Estimates for ideal, clean interfaces

| crystal | functional | remark | W$_{sep}$ [J m-2] |
|---|---|---|---|
| P63/mmc Ti2GaN(0001) on I4/m Ta4N5(100) | estimated r2SCAN+rVV10 | - | 4.2 |
| Imma SiB3(100) on F-43m ZnTe(110) | estimated r2SCAN+rVV10 | - | 1.78 |
| InTe(100) [Fm$\bar{3}$m] on a ThCl$_{4}$(101) [I4$_{1}$/amd] substrate | estimated r2SCAN+rVV10 | this method failed a lab check: work of separation | 0.21 |
| NaInSe$_{2}$(10$\bar{1}$4) [R$\bar{3}$m] on a CsPbBr$_{3}$(010) [Pnma] substrate | estimated r2SCAN+rVV10 | - | 0.5 |
| Fm-3m PmPo(100) on C2/m Ga4GeO8(201) | estimated r2SCAN+rVV10 | this method failed a lab check: work of separation | 1.38 |
| P4/mmm NbRu(101) on Fd-3m LuRh2(111) | estimated r2SCAN+rVV10 | - | 4.84 |
| Pnma IrGe(011) on P4/nmm PbClF(001) | estimated r2SCAN+rVV10 | this method failed a lab check: work of separation | 0.37 |
| Pnma Ir3Si4(100) on Pbcn FeAl3Si2(100) | estimated r2SCAN+rVV10 | - | 3 |
| Cmcm HfGe2(001) on Fm-3m ZrO2(111) | estimated r2SCAN+rVV10 | this method failed a lab check: work of separation | 1.19 |
| NbAs(001) [I4$_{1}$md] on a Rb$_{2}$O(111) [Fm$\bar{3}$m] substrate | estimated r2SCAN+rVV10 | this method failed a lab check: work of separation | 0.45 |
| TaTe$_{2}$(20$\bar{1}$) [C2/m] on a Pt$_{2}$Si(101) [I4/mmm] substrate | estimated r2SCAN+rVV10 | - | 0.97 |
| ScNi$_{2}$(110) [Fd$\bar{3}$m] on a RbCl(110) [Fm$\bar{3}$m] substrate | estimated r2SCAN+rVV10 | this method failed a lab check: work of separation | 0.8 |
| ScGe(010) [Cmcm] on a Ti$_{8}$C$_{5}$(01$\bar{1}$2) [R$\bar{3}$m] substrate | estimated r2SCAN+rVV10 | - | 2.21 |
| Ce(001)/anti-CdI2-structured Nb$_{2}$C(0001) stack | estimated r2SCAN+rVV10 | this method has passed no lab check, and failed one on pairs that react | 3.29 |
| TaAs(103) [I4$_{1}$md] on a BeTe(110) [F$\bar{4}$3m] substrate | estimated r2SCAN+rVV10 | this method failed a lab check: work of separation | 0.33 |
| Ba$_{3}$MgNb$_{2}$O$_{9}$(11$\bar{2}$0) [P$\bar{3}$m1] on a Ge(110) [Fd$\bar{3}$m] substrate | estimated r2SCAN+rVV10 | - | 1.24 |
| HfSi(210) [Pnma] on an YbHg(110) [Pm$\bar{3}$m] substrate | estimated r2SCAN+rVV10 | - | 2.06 |
| Cmc21 BaZnF4(010) on R-3m Ca2PI(10-14) | estimated r2SCAN+rVV10 | - | 0.72 |
| CoSi(100) [P2$_{1}$3] on a NaF(100) [Fm$\bar{3}$m] substrate | estimated r2SCAN+rVV10 | this method failed a lab check: work of separation | 0.62 |
| Nb$_{2}$C(011) [Pnma] on an YGe$_{3}$(001) [Cmcm] substrate | estimated r2SCAN+rVV10 | - | 2.62 |
| BaMg$_{2}$Sb$_{2}$(0001) [P$\bar{3}$m1] on a NaHF$_{2}$(01$\bar{1}$2) [R$\bar{3}$m] substrate | estimated r2SCAN+rVV10 | - | 0.62 |
| W(110) [Im$\bar{3}$m] on a Pt$_{2}$Ge$_{3}$(100) [Pnma] substrate | estimated r2SCAN+rVV10 | - | 3.83 |
| PdCoO$_{2}$(01$\bar{1}$5) [R$\bar{3}$m] on a ZrRh$_{3}$(111) [Pm$\bar{3}$m] substrate | estimated r2SCAN+rVV10 | - | 3.08 |
| BaPd(010) [Cmcm] on a BaBiO$_{3}$(111) [C2/m] substrate | estimated r2SCAN+rVV10 | this method failed a lab check: work of separation | 1.86 |